compound; functional; ΔG_seg at grain boundaries [eV]
O-doped Cu at 650 K; ML-r2SCAN; -0.83
La-doped Al at 650 K; ML-r2SCAN; -1.80
Cu-doped Rh at 550 K; ML-r2SCAN; -0.23
Li-doped Cu at 500 K; ML-r2SCAN; -0.25
O-doped Al at 400 K; ML-r2SCAN; -0.37
Li in Ta at 500 K; ML-r2SCAN; -0.89
Au-doped Cu at 900 K; ML-r2SCAN; -0.32
Cl-doped Ag at 600 K; ML-r2SCAN; -0.49